Q: What does ML-r2SCAN+rVV10 give for Cs2LiH3 (Cmcm)?
A: The energy separation ΔE to the next valence band is 0.016 eV.

Task: estimate the ML-r²SCAN result for hexagonal CsNpO5C (P-62m).
Answer: electron effective mass for density of states calculations 21.2 m0

Q: What does ML-r²SCAN give for tetragonal FeSc2Nb3 (P4/mmm)?
A: The spectral reflectance R(λ) at 550 nm is 57.5 %.

Q: What does ML-r²SCAN give for orthorhombic Ru3In7V5Al5 (Immm)?
A: The ε2 at 0.5 eV excluding the intraband (Drude) term is 33.9.

Q: What does ML-r²SCAN give for triclinic ordered Sr0.75Ca0.25ZnSeO (P1)?
A: The pressure coefficient of the band gap dE_g/dP is 57 meV/GPa.

Q: What does ML-r²SCAN give for cubic ScBaB12 (Fm-3m)?
A: The spectral reflectance R(λ) at 633 nm is 25.1 %.

Q: What does ML-r²SCAN give for YTaGa6 (P4/mmm)?
A: The spectral reflectance R(λ) at 650 nm is 57.8 %.

Task: estimate the ML-r2SCAN+U result for monoclinic MnMgY2O6 (C2/m).
Answer: electron effective mass for density of states calculations 3.8 m0